Surrogate-model predictions

ML-r2SCAN+rVV10 run on I4/m Ti4O5(101) on P63/m Nb3S4(10-10) finished: work of interfacial separation = 2.19 J/m2
ML-r2SCAN+rVV10 run on Fm-3m Al(100) on Pnnm CaCl2(100) (remark: this method failed a lab check: work of separation) finished: work of interfacial separation = 0.22 J/m2
ML-r2SCAN+rVV10 run on Fm-3m NaI(110) on Pnma CaZrO3(100) finished: work of interfacial separation = 0.58 J/m2
ML-r2SCAN+rVV10 run on CuAl2(101)/Sb2Te(0001) finished: work of interfacial separation = 0.85 J/m2
ML-r2SCAN+rVV10 run on TaAs(001)/rhombohedral Al2O3(0001) (remark: this method failed a lab check: work of separation) finished: work of interfacial separation = 1.52 J/m2
ML-r2SCAN+rVV10 run on PdTe2(0001)/KYS2(0001) (remark: this method failed a lab check: work of separation) finished: work of interfacial separation = 0.32 J/m2
ML-r2SCAN+rVV10 run on NbIr(101)/TmMg(100) finished: work of interfacial separation = 3.4 J/m2
ML-r2SCAN+rVV10 run on C2/m MgV2O6(10-1) on R-3m CuInO2(01-12) finished: work of interfacial separation = 0.77 J/m2